Properties predicted by machine learning for possibly hypothetical materials (not simulated directly):

Ta(111) contact to 1L GaS by ML-r2SCAN+rVV10 with HSE06 band edges (remark: this method failed a lab check) => electron barrier height 1.70 eV
Sn(101) contact to 1L BiOI by ML-r2SCAN+rVV10 with HSE06 band edges (remark: this method failed a lab check) => electron barrier height -0.37 eV
monolayer MoS2 on TaN(110) by ML-r2SCAN+rVV10 with HSE06 band edges (remark: this method failed a lab check) => electron barrier height 0.54 eV
Ga(010) contact to 1L TiS3 by ML-r2SCAN+rVV10 with HSE06 band edges (remark: this method failed a lab check) => electron barrier height 0.18 eV
HfTe2 contact to 1L h-BN by ML-r2SCAN+rVV10 with HSE06 band edges (remark: this method failed a lab check) => electron barrier height 3.75 eV
Pd(110) contact to 1L InSe by ML-r2SCAN+rVV10 with HSE06 band edges (remark: this method failed a lab check) => electron barrier height 0.66 eV
RhTe2 contact to 1L GaSe by ML-r2SCAN+rVV10 with HSE06 band edges (remark: this method failed a lab check) => electron barrier height 1.46 eV
Sn(100) contact to 1L HfSe2 by ML-r2SCAN+rVV10 with HSE06 band edges (remark: this method failed a lab check) => electron barrier height 0.23 eV
Ni(111) contact to 1L HfSe2 by ML-r2SCAN+rVV10 with HSE06 band edges (remark: this method failed a lab check) => electron barrier height 0.23 eV
MoSi2(110) contact to 1L GaS by ML-r2SCAN+rVV10 with HSE06 band edges (remark: this method failed a lab check) => electron barrier height 0.54 eV
Ti(10-11) contact to 1L BiOI by ML-r2SCAN+rVV10 with HSE06 band edges (remark: this method failed a lab check) => electron barrier height -0.67 eV
Bi(0001) contact to 1L InSe by ML-r2SCAN+rVV10 with HSE06 band edges (remark: this method failed a lab check) => electron barrier height 0.26 eV
Pb(111) contact to 1L PbI2 by ML-r2SCAN+rVV10 with HSE06 band edges (remark: this method failed a lab check) => electron barrier height -0.30 eV
Ta2Se contact to 1L phosphorene by ML-r2SCAN+rVV10 with HSE06 band edges (remark: this method failed a lab check) => electron barrier height 0.31 eV
Ga(010) contact to 1L BiOCl by ML-r2SCAN+rVV10 with HSE06 band edges (remark: this method failed a lab check) => electron barrier height -0.19 eV
monolayer BiOBr on Ti2CCl2 by ML-r2SCAN+rVV10 with HSE06 band edges (remark: this method failed a lab check) => electron barrier height -0.09 eV
Ta2Se contact to 1L MoSe2 by ML-r2SCAN+rVV10 with HSE06 band edges (remark: this method failed a lab check) => electron barrier height 0.29 eV
Pd(110) contact to 1L PtTe2 by ML-r2SCAN+rVV10 with HSE06 band edges (remark: this method failed a lab check) => electron barrier height 1.04 eV
Nb2CS2 contact to 1L MoTe2 by ML-r2SCAN+rVV10 with HSE06 band edges (remark: this method failed a lab check) => electron barrier height 1.39 eV
Al(110) contact to 1L MoSi2N4 by ML-r2SCAN+rVV10 with HSE06 band edges (remark: this method failed a lab check) => electron barrier height 0.23 eV
RhTe2 contact to 1L BiOBr by ML-r2SCAN+rVV10 with HSE06 band edges (remark: this method failed a lab check) => electron barrier height 0.23 eV
W(110) contact to 1L WSi2N4 by ML-r2SCAN+rVV10 with HSE06 band edges (remark: this method failed a lab check) => electron barrier height 1.09 eV
Mo(100) contact to 1L PtTe2 by ML-r2SCAN+rVV10 with HSE06 band edges (remark: this method failed a lab check) => electron barrier height 1.16 eV
NiSi2(111) contact to 1L PdS2 by ML-r2SCAN+rVV10 with HSE06 band edges (remark: this method failed a lab check) => electron barrier height 0.69 eV
TaSe2 contact to 1L SnSe2 by ML-r2SCAN+rVV10 with HSE06 band edges (remark: this method failed a lab check) => electron barrier height 0.52 eV
Ir(100) contact to 1L GaS by ML-r2SCAN+rVV10 with HSE06 band edges (remark: this method failed a lab check) => electron barrier height 1.04 eV
VS2 contact to 1L GaTe by ML-r2SCAN+rVV10 with HSE06 band edges (remark: this method failed a lab check) => electron barrier height 1.61 eV
RuAl(110) contact to 1L BiOI by ML-r2SCAN+rVV10 with HSE06 band edges (remark: this method failed a lab check) => electron barrier height -0.47 eV
PdTe2 contact to 1L BiOCl by ML-r2SCAN+rVV10 with HSE06 band edges (remark: this method failed a lab check) => electron barrier height 0.11 eV
As(0001) contact to 1L BiOI by ML-r2SCAN+rVV10 with HSE06 band edges (remark: this method failed a lab check) => electron barrier height -0.18 eV
Ir(110) contact to 1L HfS2 by ML-r2SCAN+rVV10 with HSE06 band edges (remark: this method failed a lab check) => electron barrier height 0.60 eV
monolayer arsenene on PtTe by ML-r2SCAN+rVV10 with HSE06 band edges (remark: this method failed a lab check) => electron barrier height 1.10 eV